Formula; Theory; Remark; Work of separation W_sep [J m-2]
bilayer of TiTaS4; ML-r²SCAN+rVV10; this method failed a lab check; 0.34
bilayer TaNi2S2; ML-r²SCAN+rVV10; this method failed a lab check; 0.38
bilayer of NbSeS; ML-r²SCAN+rVV10; this method failed a lab check; 0.37
bilayer of MgSeO3(H2O); ML-r²SCAN+rVV10; this method failed a lab check; 0.29
bilayer of LuPS4; ML-r²SCAN+rVV10; this method failed a lab check; 0.23
bilayer YI(OH)2; ML-r²SCAN+rVV10; this method failed a lab check; 0.59
bilayer of SiSb2Te4; ML-r²SCAN+rVV10; this method failed a lab check; 0.33
bilayer of VOBr2; ML-r²SCAN+rVV10; this method failed a lab check; 0.24
bilayer of NbNi2Te2; ML-r²SCAN+rVV10; this method failed a lab check; 0.38
bilayer of Hf5P2Se4; ML-r²SCAN+rVV10; this method failed a lab check; 0.39
bilayer of WTe2; ML-r²SCAN+rVV10; this method failed a lab check; 0.34
bilayer of CrS2; ML-r²SCAN+rVV10; this method failed a lab check; 0.39
bilayer of Sr2CuO2Br2; ML-r²SCAN+rVV10; this method failed a lab check; 0.30
bilayer of TaAgTe4; ML-r²SCAN+rVV10; this method failed a lab check; 0.35
bilayer of PbBi2; ML-r²SCAN+rVV10; this method failed a lab check; 0.41
bilayer of Sr2CoO2Br2; ML-r²SCAN+rVV10; this method failed a lab check; 0.33